ordered Sn0.5Ge0.5S [Pmm2, #25] by ML-PBEsol + spin-orbit coupling -> room-temperature resistivity 54 μΩ-cm
YH2 (yttrium(II) hydride) [Fm-3m, #225] by ML-DFT (r2SCAN) -> room-temperature resistivity 15.8 μΩ-cm